Surrogate-model predictions

According to surrogate r2SCAN+rVV10, tetragonal MnIr (110) deposited on orthorhombic Ag₂BaSnSe₄ (001) (remark: this method failed a lab check: work of separation) has a work of separation W_sep of 1.97 J m-2.
At the surrogate r2SCAN+rVV10 level, Cmc21 Cs2S3(010) on I4/mmm Sr2TiO4(001) shows a work of separation W_sep of 0.38 J m-2.
According to surrogate r2SCAN+rVV10, cubic K (110) deposited on tetragonal PtS (112) (remark: this method failed a lab check: work of separation) has a work of separation W_sep of 1.46 J m-2.
According to surrogate r2SCAN+rVV10, cubic RuAl (100) deposited on tetragonal ZnGa₂S₄ (100) (remark: this method failed a lab check: work of separation) has a work of separation W_sep of 2.46 J m-2.
At the surrogate r2SCAN+rVV10 level, cubic MgO (100) deposited on rhombohedral RbHoO₂ (101̄4) shows a work of separation W_sep of 0.57 J m-2.
According to surrogate r2SCAN+rVV10, orthorhombic VB (010) deposited on trigonal CaMg₂As₂ (101̄1) (remark: this method failed a lab check: work of separation) has a work of separation W_sep of 1.76 J m-2.
According to surrogate r2SCAN+rVV10, Ama2 Sr2GeSe4(010) on R-3m GeSb2Te4(0001) has a work of separation W_sep of 0.31 J m-2.
At the surrogate r2SCAN+rVV10 level, cubic Pt (100) deposited on hexagonal K₃As (0001) (remark: this method failed a lab check: work of separation) shows a work of separation W_sep of 1.26 J m-2.
At the surrogate r2SCAN+rVV10 level, cubic ZnSe (110) deposited on cubic InP (110) shows a work of separation W_sep of 1.36 J m-2.
According to surrogate r2SCAN+rVV10, tetragonal TiAl (001) deposited on hexagonal TaSi₂ (0001) has a work of separation W_sep of 4.89 J m-2.
According to surrogate r2SCAN+rVV10, cubic LaSn₃ (110) deposited on orthorhombic AlTaO₄ (010) (remark: this method failed a lab check: work of separation) has a work of separation W_sep of 0.97 J m-2.
According to surrogate r2SCAN+rVV10, cubic V (110) deposited on rhombohedral CaSnF₆ (112̄0) (remark: this method failed a lab check: work of separation) has a work of separation W_sep of 2.67 J m-2.
At the surrogate r2SCAN+rVV10 level, hexagonal Hf₅Al₃N (101̄0) deposited on tetragonal Nb₅Si₃ (110) shows a work of separation W_sep of 3.66 J m-2.
At the surrogate r2SCAN+rVV10 level, cubic Au (111) deposited on cubic Li (110) shows a work of separation W_sep of 2.38 J m-2.
According to surrogate r2SCAN+rVV10, hexagonal MnTe (0001) deposited on tetragonal TlInSe₂ (100) has a work of separation W_sep of 0.36 J m-2.
According to surrogate r2SCAN+rVV10, tetragonal Nb₅Te₄ (100) deposited on cubic TbZn (100) has a work of separation W_sep of 1.61 J m-2.